Calculated results with some random noise added

BN (F-43m), P migration by the vacancy mechanism, zinc-blende, on N's site, paired with a vacancy of N, charge +1
functional: approximate HSE06
long-range migration barrier (in all three dimensions): 7.16 eV

α-Al2O3 (R-3c), H_i defect adjacent to the V_O defect
functional: approximate HSE06
binding energy (positive if they attract) (v_O(-2) + H_i(-1) → v_O–H_i(-3)): 0.58 eV

Al, Ag_Al–V_Al complex, fcc
functional: approximate r2SCAN
hopping barrier for long-range diffusion (in all three dimensions): 0.69 eV

diamond-cubic Ge (Fd-3m), F_i-O_i complex
functional: approximate HSE06
complex binding energy with E_F at the conduction band's bottom: 0.55 eV

HfZrO4 (Pc), O vacancy beside La in place of one Zr atom, an ordered alloy
functional: approximate HSE06
transition level above valence band (0/-1): 3.95 eV

diamond (C), Be substituting for C with Be substituting for C as its nearest neighbour
functional: approximate HSE06
ε(+1/0) − E_V: -0.32 eV

hafnon, HfSiO4, complex of F at an O site and F on the O site
functional: approximate HSE06
remark: the host may rearrange around F_O–F_O(-2); the host may rearrange around F_O(-1)
association energy for F_O(-1) + F_O(-1) → F_O–F_O(-2): -0.54 eV

monoclinic HfO2 (P21/c), nearest-neighbour pair of substitutional Ba on the Hf site and Ca substituting for Hf
functional: approximate HSE06
remark: the host may rearrange around Ba_Hf–Ca_Hf(0); the host may rearrange around Ba_Hf(0); the host may rearrange around Ca_Hf(0)
E_B (neutral): 1.68 eV